These calculated values have been blurred a little, so none is exact

According to approximate HSE06, the B_Si-B_Si pair in 4H-SiC has a (0/-1) level measured from the valence band maximum of 0.98 eV.
At the approximate HSE06 level, the Si_Hf-V_O complex in polar orthorhombic HfO2 shows a binding energy of the -2 complex of 0.31 eV.
At the approximate HSE06 level, a complex of indium in place of one silicon atom and a Te_Si substitution in diamond cubic Si [Fd-3m] shows a binding energy with pair and constituents neutral of 2.21 eV.